Within ML-r2SCAN, tetragonal La₂Pd₃MgGa₄ in P-4m2 is found to have an unscreened Drude plasma frequency ħω_p of 4.34 eV.